Machine-learning estimates, not calculations

According to ML-HSE06, a vacancy of O next to interstitial vanadium (V, which isn't a vacancy) in beta-Ga2O3 in C2/m has a binding energy (positive if they attract) (v_O(0) + vanadium_i(0) → v_O–vanadium_i(0)) of 0.69 eV.

According to ML-HSE06, O at an interstitial site directly beside the C_i defect in β-Si3N4 has a defect-pair binding energy for C_i(0) + O_i(-1) → C_i–O_i(-1) of 2.68 eV.

According to ML-HSE06, Mg on Y's site next to Si on Y's site in cubic Y2O3 in Ia-3 has a binding energy with pair and constituents neutral of 4.62 eV.

According to surrogate HSE, aluminum substituting for silicon neighboring interstitial vanadium in alpha-quartz SiO2 has a binding energy (positive if they attract) (Al_Si(-1) + vanadium_i(-1) → Al_Si–vanadium_i(-2)) of -0.53 eV.

According to surrogate HSE06, the Se_O-Y_Hf complex in monoclinic HfO2 in P21/c has a binding energy of the neutral pair of 1.63 eV.

According to ML-predicted HSE06, the 1NN complex of substitutional F on the C site with B substituting for C in 4H-SiC has a charge-conserving binding energy for B_C(-1) + F_C(+1) → B_C–F_C(0) of 1 eV.

At the estimated HSE06 level, B on the Si sublattice immediately neighbouring K on the Ge sublattice in zinc-blende SiGe (an ordered alloy) shows a fixed-charge binding energy (q = -1) of 0.81 eV.

According to surrogate HSE06, Zn substituting for Ga immediately neighbouring Sn substituting for Ga in CuAu-I ordered InGaAs2 (an ordered alloy) has a binding energy (positive if they attract) (Fermi level at the valence band's top) of 0.26 eV.

At the ML-DFT-HSE06 level, an interstitial chromium atom adjacent to an interstitial vanadium atom in diamond cubic Si shows an association energy (neutral pair from neutral constituents, positive if bound) of 1.11 eV.

At the surrogate HSE06 level, a complex of substitutional Bi on the Ge site and one Br atom in place of a host Ge atom at nearest-neighbour separation in germanium shows a binding energy (positive if they attract) (Fermi level at mid-gap) of 0.62 eV.

At the surrogate HSE06 level, Be on Zr's site next to Re on Hf's site in Hf0.5Zr0.5O2 in hafnia's polar orthorhombic form, with Hf and Zr in alternate (001) planes shows a complex binding energy with E_F at the host's own trapped hole's level of 0.08 eV.

At the surrogate HSE06 level, an extra, interstitial K atom beside a Fe atom occupying an Al site in θ-Al2O3 shows a defect-pair binding energy for Fe_Al(0) + K_i(+1) → Fe_Al–K_i(+1) of 0.17 eV.

According to ML-predicted HSE06, Cu in place of one Ga atom next to S at a N site in hexagonal GaN has a binding energy evaluated at the conduction band's bottom of 1.6 eV.

According to ML-HSE06, a C atom occupying an O site next to a vacant O site in rock-salt MgO has a fixed-charge binding energy (q = 0) of 1.13 eV.

At the ML-predicted HSE06 level, interstitial Ni beside a Zn atom occupying a Ga site in zinc-blende GaSb shows an equilibrium binding energy at the conduction band's bottom of 0.12 eV.

According to surrogate HSE06, a nearest-neighbor pair of interstitial Cl and a C_i interstitial in C in Fd-3m has a binding energy associated with C_i(0) + Cl_i(0) → C_i–Cl_i(0) of 4.43 eV.

At the ML-estimated HSE06 level, Ag on Zn's site next to interstitial Fe in sphalerite ZnSe shows a binding energy (positive if they attract) (Fermi level at mid-gap) of 0.67 eV.

At the ML-HSE06 level, Al on the Hf sublattice next to P on the Si sublattice in hafnon, HfSiO4 shows a reaction energy gain for Al_Hf(0) + P_Si(+1) → Al_Hf–P_Si(+1) of 0.24 eV.

According to estimated HSE06, a nearest-neighbor pair of lithium on the germanium site and beryllium on the germanium site in rutile GeO2 has an energy lowering upon pairing, Be_Ge(-2) + Li_Ge(-1) → Be_Ge–Li_Ge(-3) of 0.28 eV.

At the surrogate HSE06 level, a complex of Ag on the La site and S substituting for O in hexagonal La2O3 shows a neutral-state association energy of 3.43 eV.

According to ML-estimated HSE06, Li on Zn's site next to interstitial Cl in wurtzite ZnO in P63mc has an energy gain upon Li_Zn(-1) + Cl_i(+1) → Li_Zn–Cl_i(0) of 1.14 eV.

According to ML-estimated HSE06, the nearest-neighbour configuration of a single O vacancy and the N vacancy in orthorhombic Si2N2O has a binding energy of the -1 complex of 0.83 eV.

At the surrogate HSE06 level, one H atom in an interstitial position as a nearest neighbour of the As-on-Zn substitution in zinc-blende ZnS shows a binding energy associated with As_Zn(-1) + H_i(+1) → As_Zn–H_i(0) of 1.71 eV.

According to ML-HSE06, a single W atom replacing Mo immediately neighbouring one Co atom in an interstitial position in bulk 2H-MoS2 has a charge-conserving binding energy for W_Mo(0) + Co_i(0) → W_Mo–Co_i(0) of -0.07 eV.

At the ML-predicted HSE06 level, Mg on the Ti sublattice immediately neighbouring a single Si atom replacing Ti in anatase TiO2 shows a binding energy of the complex formed via Mg_Ti(0) + Si_Ti(0) → Mg_Ti–Si_Ti(0) of 0.6 eV.

At the ML-estimated HSE06 level, the 1NN complex of a single Si atom replacing O with one I atom in place of a host O atom in ceria (CeO2) in Fm-3m shows a pair binding energy (I_O(+1) + Si_O(+6) → I_O–Si_O(+7)) of 0.08 eV.

According to estimated HSE06, F in place of one O atom next to Hf in place of one Sn atom in litharge-type SnO has a charge-neutral pair binding energy of 0 eV.

At the ML-predicted HSE06 level, the first-neighbour pair formed by the Zr vacancy and a single Be atom replacing Zr in monoclinic ZrO2 shows a binding energy of the pair in charge state -2 of 1.01 eV.

According to surrogate HSE06, an extra F atom between lattice sites adjacent to one Cl atom in place of a host O atom in rutile SnO2 has a neutral complex dissociation energy of 2.64 eV.

At the estimated HSE06 level, a complex of Cd on the B site and Mo replacing a B atom in h-BN in P63/mmc shows a complex binding energy, Cd_B(0) + Mo_B(+1) → Cd_B–Mo_B(+1) of 1.75 eV.

According to ML-predicted HSE06, a chlorine interstitial beside a phosphorus atom occupying a cadmium site in zinc-blende CdTe has a pair binding energy (P_Cd(+1) + Cl_i(+1) → P_Cd–Cl_i(+2)) of 0.35 eV.

According to ML-estimated HSE06, the 1NN complex of Sc on the Zn sublattice with an extra Li atom between lattice sites in InGaZnO4 in P2/m (an ordered alloy) has a binding energy in the neutral charge state of -0.31 eV.